Approximate values: calculated results with some random noise added.

For a vertical SbI3/SnS heterostructure of monolayers, the approximate r²SCAN+rVV10 with HSE06 band edges electron barrier from the lower sheet into the upper is about -1.0 eV.
With approximate r²SCAN+rVV10 with HSE06 band edges, the electron barrier from the lower sheet into the upper for MoSTe on WSSe is about -0.2 eV.
If approximate r²SCAN+rVV10 with HSE06 band edges is used for WTeSe on MoSeS, the resulting electron barrier from the lower sheet into the upper is 0.3 eV.
Entry for GeS on ZrSe3: approximate r²SCAN+rVV10 with HSE06 band edges electron barrier from the lower sheet into the upper = about 1.12 eV.
The approximate r²SCAN+rVV10 with HSE06 band edges electron barrier from the lower sheet into the upper for a vertical LaOI/YOI heterostructure of monolayers is -0.2 eV.
The electron barrier from the lower sheet into the upper for a vertical MoSeS/SnSe2 heterostructure of monolayers, according to approximate r²SCAN+rVV10 with HSE06 band edges, is about 0.57 eV.
Estimated electron barrier from the lower sheet into the upper for a vertical MoxW1−xSe2 (x = 0.25)/WS2 heterostructure of monolayers (approximate r²SCAN+rVV10 with HSE06 band edges): about 0.11 eV.
Turning to a vertical MoxW1−xTe2 (x = 0.5)/PtSSe heterostructure of monolayers, the approximate r²SCAN+rVV10 with HSE06 band edges electron barrier from the lower sheet into the upper amounts to about 0.24 eV.
With the approximate r²SCAN+rVV10 with HSE06 band edges functional, the electron barrier from the lower sheet into the upper for a vertical PtTeSe/Cu2WS4 heterostructure of monolayers works out to -0.74 eV.
